Estimates, from a fitted model

# ML-estimated mean atomic volume [Å³]; ML-estimated linear thermal expansion coefficient [10⁻⁶/K]
Tl2SeI6, 38.1 37
La0.17Er1.83Zr2O7, 13.09 9
C8Li6ICl3O, 16.69 28
KSm(WO4)2, 13.59 11
lutetium tritelluride, 29.1 15
Ce21Mn8As7Pt12, 23.3 13
Cmce Rb5Sn5O4F, 27.1 25
Na2Pd0.96Ba0.04F4, 13.60 29
Bi2WC15Se3O18, 17.59 16
P21/c BH3C5SOCl, 13.32 27
RbPdBi3C6N6, 19.77 20
TiI2O6H2, 13.59 22
Ge17K2Li18, 19.64 26
Ba6MgFe2Ge4Al7, 25.5 15
CuCO5H2Cl, 11.27 20
Gd2ONa, 23.1 19
GeB6, 9.99 5.3
Sr3Al3N5, 14.70 9
Rb4Zr3Se16, 29.6 24
MnH14C5Y2Cl4, 12.29 20
In4Ni3, 17.10 15
ZrGaAu2, 17.42 15
Cs3ErGe2O7, 19.28 14
Na2HfAs2, 23.7 21
C6H4O2N3SBr, 12.59 27
I4/mmm LiRbS2Co, 21.8 23
KB6Se4Br6O8, 21.0 25
Cs2Nb6WO3F15, 14.67 13
K3Ta9Cu3Ge2O31, 13.09 5.4
ClSSm, 23.9 16
KH4C3Br9O3, 21.4 37
Gd4SiNi3Ag, 20.3 13